# Approximate values from a learned model for materials that may not exist

Crystal  Functional  Remark  Density ρ [g/cc]
a-Ge0.12Te0.08Se0.8  ML-r2SCAN+rVV10  a learned potential made the glass  4.35
amorphous silicon magnesium oxynitride (Mg/(Si+Mg) = 0.21, N/(N+O) = 0.53)  ML-r2SCAN+rVV10  a learned potential made the glass  2.83
amorphous silicon boron oxynitride (B/(Si+B) = 0.5, N/(N+O) = 0.75)  ML-r2SCAN+rVV10  a learned potential made the glass  2.57
amorphous Si34Ge43Se11Te12  ML-r2SCAN+rVV10  a learned potential made the glass  4.40
amorphous W69Te19Hf12  ML-r2SCAN  a learned potential made the glass  14.86
a-Ge0.23Te0.13Se0.64  ML-r2SCAN+rVV10  a learned potential made the glass  4.38
amorphous Co0.42Nb0.29Fe0.2Si0.09 alloy  ML-r2SCAN  a learned potential made the glass  8.27
a-Si0.59Ba0.41O1.59  ML-r2SCAN+rVV10  a learned potential made the glass  3.93
a-Si0.83Nb0.13Ba0.04O2.02  ML-r2SCAN+rVV10  a learned potential made the glass  2.64
a-Hf0.5Mg0.28Y0.22O1.61  ML-r2SCAN+rVV10  a learned potential made the glass  7.20
amorphous Fe0.68Zr0.25La0.07 alloy  ML-r2SCAN  a learned potential made the glass  7.18
a-Y0.36Hf0.09P0.55  ML-r2SCAN  a learned potential made the glass  5.19
a-Bi0.78Al0.17Zr0.05O1.52  ML-r2SCAN+rVV10  a learned potential made the glass  7.66
a-In0.6Ga0.27Al0.13O1.5  ML-r2SCAN+rVV10  a learned potential made the glass  6.06
amorphous W59N41  ML-r2SCAN  a learned potential made the glass  15.17
a-Al0.7Zr0.26Si0.04O1.65  ML-r2SCAN+rVV10  a learned potential made the glass  3.86